Estimates, from a fitted model

# ML-estimated energy gap [eV]; ML-estimated melting point [K]; ML-estimated volume per atom [Å³]; ML-estimated thermal conductivity [W m⁻¹ K⁻¹]; ML-estimated bulk modulus [GPa]
K0.4Na0.6YbS2: 2.63 1609 23 2.22 52
Mn$_{2}$La$_{2}$Na$_{4}$Ge$_{5}$Se$_{17}$: 1.79 984 26 0.74 31.2
NiGa$_{2}$Se$_{4}$ (nickel gallium selenide): 1.17 1215 22 3.68 39.1
Na$_{4.54}$Fe$_{0.46}$TeO$_{6}$: 2.63 1306 12.1 2.40 76
AlAs$_{0.69}$Sb$_{0.31}$: 1.75 1607 24 23.3 69
Mn$_{2}$Ca$_{2}$OSb$_{2}$: 0.79 1472 22 2.36 52
BiSb2S4Cl (space group C2/m): 1.46 845 25 0.71 31.1
NiAgSbS$_{4}$: 1.07 877 20 0.76 50